formula; space group; case; method; remark; result
Mg3IrZn2; P2/m; -; ML-r2SCAN meta-GGA; -; shear modulus 39.3 GPa
β-Al0.75In0.25GaO3/β-Al1.25Ga0.75O3 on β-Al1.25Ga0.75O3(−201); -; -; an ML model of a dielectric-dependent hybrid with spin–orbit coupling; this method failed a lab check; hole barrier from the first layer into the second 0.43 eV
Ti2ZrY; Cmcm; (010) slab; ML-r2SCAN+rVV10; -; work function 3.21 eV
a-SiO2/a-HfO2 interface with GaO_x interlayer (Ga dose 10.9×10¹⁴ cm⁻²); -; -; ML-r2SCAN meta-GGA; "a learned potential made the glass; this method failed a lab check; the HfO2 is largely crystalline"; threshold shift 0.134 V